The following values are all machine-learning estimates of the named functional's results, rather than calculations or measurements. Some random noise has been added.

Density functional theory with ML-predicted HSE06 puts the association energy for neutral defects (positive if bound) for the manganese–ruthenium complex (Mn_Ge–Ru_Si) in zinc-blende Si₀.₅Ge₀.₅ (F4̄3m, an ordered alloy) at 1.45 eV.
For a substitutional Ba impurity at the Si site complexed with a substitutional Mn impurity at the Si site in zinc blende Si$_{0.5}$Ge$_{0.5}$ (an ordered alloy), the binding energy of the complex for neutral pair from neutral constituents (positive means attraction) at the ML-predicted HSE06 level of theory is 1.35 eV.
Within ML-predicted HSE06, the binding energy of the complex (neutral defects, positive if bound) for tungsten substituting for germanium paired with boron substituting for germanium in zinc-blende SiGe (F-43m, an ordered alloy) comes to 0.0 eV.
For the association energy for neutral pair from neutral constituents (energy released on pairing) for the complex formed by scandium on a lattice site and tin on a lattice site in Si-I, the ML-predicted HSE06 value is 1.0 eV.
In this work, the E$_{bind}$ (energy cost of separating the pair) for neutral defects for a pair made of a substitutional phosphorus dopant and a substitutional zinc dopant in germanium at the ML-predicted HSE06 level is 1.6 eV.
In the ML-predicted HSE06 description of a Sc_Si-Fe_Si pair in diamond cubic Si (Fd-3m, No. 227), the binding energy of the complex (positive if bound) for neutral defects is 1.7 eV.
